Estimated by a model fitted to DFT

| compound | functional | remark | work of separation (WoS) [J/m²] |
|---|---|---|---|
| monoclinic BiSe2(100) covered by tetragonal CuAu(001) | estimated r2SCAN+rVV10 | this method failed a lab check: work of separation | 2.02 |
| tetragonal CuAlS2(101) covered by cubic CoGa(110) | estimated r2SCAN+rVV10 | this method failed a lab check: work of separation | 1.15 |
| tetragonal SnO2(100) covered by face-centered cubic Al(100) | estimated r2SCAN+rVV10 | this method failed a lab check: work of separation | 2.67 |
| B3 AlSb(110) covered by α-GaF3(10-14) | estimated r2SCAN+rVV10 | - | 1.14 |
| B2 NdHg(110) covered by hexagonal LaCu2(0001) | estimated r2SCAN+rVV10 | - | 2.19 |
| hexagonal PtSn(10-11) covered by bct In(101) | estimated r2SCAN+rVV10 | - | 2.37 |
| tetragonal InGaP2(001) [zincblende (100)] covered by orthorhombic YGe3(010) | estimated r2SCAN+rVV10 | this method failed a lab check: work of separation | 2.23 |
| body-centered cubic Ta(110) covered by TiSi2(010) [Cmcm] | estimated r2SCAN+rVV10 | - | 4.82 |